A fitted model's guesses for real and hypothetical materials (not calculations):

Zn<sub>3</sub>AgAsPb<sub>2</sub>Se<sub>7</sub>S<sub>2</sub> (No. 2) by ML-r2SCAN meta-GGA => predicted band gap E<sub>g</sub> 1.43 eV
MoPd<sub>8</sub> (No. 139) by ML-r2SCAN meta-GGA => rigidity modulus 68 GPa
Mg2Si (Fm-3m), interstitial Ni by an ML model of the study of a defect (r²SCAN, against HSE06's band edges) (remark: further charges may be stable) => defect formation energy E<sub>f</sub> (E<sub>F</sub> at midgap, most favorable chemical potentials) 1.53 eV
amorphous GeO<sub>2</sub>/In<sub>2</sub>O<sub>3</sub>-doped ZnO (16.5 mol% GeO<sub>2</sub> and 3.1 mol% In<sub>2</sub>O<sub>3</sub>) by ML-r2SCAN meta-GGA (remark: a learned potential made the glass) => static relative permittivity 12.0
Fe<sub>68</sub>P<sub>23</sub>Co<sub>9</sub> metallic glass by ML-r2SCAN meta-GGA (remark: a learned potential made the glass; the modulus is about 15% above a fully relaxed glass's) => Young's modulus 152 GPa
P63/mmc Mg(0001) on Fd-3m MgAl2O4(110) by ML-r²SCAN+rVV10 with HSE06 band edges (remark: this method failed a lab check) => φ<sub>Bn</sub> 2.62 eV
a-B<sub>2</sub>O<sub>3</sub>-Bi<sub>2</sub>O<sub>3</sub>-BaO (30.5 mol% BaO and 17.8 mol% Bi<sub>2</sub>O<sub>3</sub>, balance B<sub>2</sub>O<sub>3</sub>) by ML-r²SCAN+rVV10 (remark: a learned potential made the glass) => formation energy per atom -2.41 eV/atom
film of W<sub>3</sub>In on a-Al<sub>2</sub>O<sub>3</sub> by ML-r2SCAN meta-GGA (remark: a learned potential made the glass; this method failed a lab check) => metal gate effective work function 4.17 eV